Surrogate-model predictions

| Crystal | Theory | Remark | Work of separation [J/m²] |
|---|---|---|---|
| Na (110)/YF3 (010) (β-YF3 structure) | surrogate r2SCAN+rVV10 | this method failed a lab check: a work of adhesion's change between two substrates | 0.42 |
| Cu6Sn5 (001)/Ca3Ti2O7 (100) interface | surrogate r2SCAN+rVV10 | this method failed a lab check: work of separation | 0.87 |
| Ru2Si (010)/CaCN2 (01-12) interface | surrogate r2SCAN+rVV10 | this method failed a lab check: work of separation | 1.03 |
| Au (111)/CaMoO4 (001) (scheelite structure) | surrogate r2SCAN+rVV10 | this method failed a lab check: a work of adhesion's change between two substrates | 0.44 |